{"compound": "film of β-Li3Sb (110) on orthorhombic Sr2Ta2O7 (010)", "method": "ML-r2SCAN+rVV10", "remark": "this method failed a lab check", "W_sep [J m-2]": 0.91}
{"compound": "P63/mmc Zr(0001) on P4/nmm TaMoN(001)", "method": "ML-r2SCAN+rVV10", "remark": "this method failed a lab check", "W_sep [J m-2]": 3.26}
{"compound": "film of body-centered cubic Na (100) on orthorhombic Ca2Sn (100)", "method": "ML-r2SCAN+rVV10", "remark": "this method failed a lab check", "W_sep [J m-2]": 0.61}
{"compound": "film of D019 Ti3Al (0001) on cubic Y2O3 (110)", "method": "ML-r2SCAN+rVV10", "remark": "this method failed a lab check", "W_sep [J m-2]": 1.84}